ML-r²SCAN predicts that a-SiO2/a-HfO2 (oxide layer: 75% Ce + 25% Ga) (remark: a learned potential made the glass; this method failed a lab check; the HfO2 is largely crystalline) has a gate threshold voltage shift of -0.41 V.
ML-GGA-PBEsol gives Mn3Zn2Al2 (space group C2/m) an electrical resistivity at 300 K of 51 uOhm cm.
ML-HSE predicts that substitutional copper on the zinc site in LaZn3P3 (space group P6_3/m) (remark: further charges may be stable) has a charge-state transition level (+/0) referenced to the VBM of 0.0 eV.
ML-r²SCAN+U predicts that CaNi2(PO4)2 (space group P-1) (at a temperature of 300 K) has an isotopically pure lattice thermal conductivity of 2.7 W/m·K.
ML-r²SCAN gives a neutral gallium vacancy in Pt2Ga2Ge (space group P-3m1) (Ga-rich conditions) a formation energy E_f of 0.7 eV.
ML-HSE gives Ba3CaIrO6 (space group R-3c) a high-frequency relative permittivity of 4.4.
an ML model of a learned potential gives SiTaYON glass (25.3 at.% Si, 7.5 at.% Ta, 1.4 at.% Y, 54.6 at.% O and 11.2 at.% N) a density ρ of 3.6 g/cc.
ML-r²SCAN gives the CoSi/AlSb(110) interface an areal energy density of the interface of 1.5 J m⁻².
ML-r²SCAN predicts that the (100) Ba2Th2N5 surface (space group C2/m) has a WF of 2.0 eV.
ML-r²SCAN predicts that Ca5Ga4Ir (space group P4/mcc) has a shear modulus of elasticity of 27 GPa.
ML-r²SCAN predicts that the (102) surface of MgGa2SiP4 (space group I-42m) has a surface formation energy of 0.9 J m⁻².
an ML model of a dielectric-dependent hybrid+SOC gives a SrZr0.25Hf0.75O3/SrHf0.25Ti0.75O3 heterostructure, strained to Ba0.5Ca0.5TiO3 (001) (remark: this method failed a lab check) a valence band discontinuity ΔEv (positive if higher in SrZr0.25Hf0.75O3) of -0.5 eV.
ML-r²SCAN+rVV10 with HSE06 band edges predicts that Cu3TaS4(110) on CdCN2(01-12) has a valence band discontinuity ΔEv (positive if higher in Cu3TaS4) of 0.6 eV.
ML-r²SCAN predicts that Er2I2Pd (space group I4/mmm) has a K0 of 24 GPa.
ML-r²SCAN+rVV10 predicts that gallium indium hafnium oxide glass (In/(Ga+In+Hf) = 0.33, Hf/(Ga+In+Hf) = 0.3) (remark: a learned potential made the glass) has a density ρ of 7.1 g/cc.
ML-r²SCAN gives Li5Ca3Al9In2N14 (space group I4_1/a) a shear modulus of elasticity of 93 GPa.
ML-r²SCAN gives Mg2PdIn (space group F-43m) a ΔHf of -0.4 eV/atom.
ML-r²SCAN gives La10AlZn4Pt4W (space group R3m) a K0 of 59 GPa.
ML-r²SCAN predicts that Ra3Co2O7 (space group P2/c) has a shear modulus of elasticity of 38 GPa.
ML-r²SCANh gives Y7ThTa7SiO32 (space group P1) a ΔHf of -3.6 eV/atom.
ML-r²SCAN gives Ag5VS4F2 (space group Amm2) (remark: without LO-TO splitting) a highest phonon wavenumber at q = 0 (without LO–TO splitting) of 458 cm⁻¹.
ML-r²SCAN predicts that Sr18ScBi12P15 (space group P1) has a mh of 1.1 m_0.
ML-r²SCAN predicts that a film of Cu3Cd on ZrO2 (remark: a learned potential made the glass; this method failed a lab check) has an EWF of 4.0 eV.
ML-r²SCAN+rVV10 with HSE06 band edges predicts that NiAl(110) on YF3(001) (β-YF3 structure) has an n-type SBH of 3.8 eV.
ML-r²SCAN gives Sr5Zn4Al (space group P4/mmm) a ΔHf of -0.2 eV/atom.
ML-r²SCAN gives Rh4AuTi8 (space group F-43m) an estimated energy band gap of 0.0 eV.
an ML model of a dielectric-dependent hybrid+SOC predicts that a β-Al0.5Ga1.5O3/β-AlIn0.5Ga0.5O3 heterostructure, strained to β-Ga2O3 (−201) (remark: this method failed a lab check) has a conduction band discontinuity ΔEc (positive if higher in β-AlIn0.5Ga0.5O3) of 0.0 eV.
ML-r²SCAN predicts that CaLa3AlSiO9 (space group P21/c) has an isotopically pure average lattice thermal conductivity at 300 K (r2SCAN, BTE) of 2.0 W/m·K.
ML-r²SCAN predicts that Sr7Zr(BO3)6 (space group R-3) has a high-frequency relative permittivity of 3.0.
ML-r²SCAN gives Ca4SbNSe (space group Cmcm) a mh of 0.5 m_0.
ML-r²SCAN predicts that amorphous Sb62Ti28Al10 oxide (remark: a learned potential made the glass) has an estimated Eg including tail states of 2.7 eV.
ML-r²SCAN predicts that a film of crystalline Ti3Mo on Al2O3, interfacial oxygen 7 nm⁻² (remark: a learned potential made the glass) has a rigid work of separation of 2.3 J m⁻².